| Crystal | Symmetry | Theory | Ionic permittivity |
|---|---|---|---|
| orthorhombic Mg6Sn2Si (magnesium tin silicide) | Immm, no. 71 | ML-r2SCAN | 6.7 |
| orthorhombic ZnN2 (zinc nitride) | Pna21, no. 33 | ML-r2SCAN | 2.78 |
| rhombohedral LiZn3Be3(BO3)3H4 | R3m, no. 160 | ML-r2SCAN | 3.12 |
| triclinic NaHgHfS3 (sodium mercury hafnium sulfide) | P1, no. 1 | ML-r2SCAN | 14.6 |
| RbSeO2F | P21/m | ML-r2SCAN | 3.39 |
| triclinic Na16SiGeAs8 | P-1, no. 2 | ML-r2SCAN and r2SCAN+rVV10 | 6.4 |
| hexagonal MgP2 (magnesium phosphide) | P63/mmc, no. 194 | ML-r2SCAN and r2SCAN+rVV10 | 4.9 |
| monoclinic GaAsO4 (gallium arsenate) | C2/c, no. 15 | ML-r2SCAN | 3.56 |
| AuAlP2Se6 | R3 | ML-r2SCAN and r2SCAN+rVV10 | 2.83 |
| monoclinic Ba4Sr6Ca6Hg2As6O9 | Cc, no. 9 | ML-r2SCAN and r2SCAN+rVV10 | 15.3 |
| Ca2ZrSnGe2O10 | P-1 | ML-r2SCAN | 11.4 |
| Li2(OH)Cl | P1 | ML-r2SCAN | 2.44 |
| orthorhombic MgBAsN2 | Pna21, no. 33 | ML-r2SCAN | 3.26 |
| NaBa2ReO6 | Fm-3m | ML-r2SCAN | 16.4 |
| BeSnP2 | I-42d | ML-r2SCAN | 1.83 |
| monoclinic Na2Mg3Si2As4P | P21/c, no. 14 | ML-r2SCAN | 6.2 |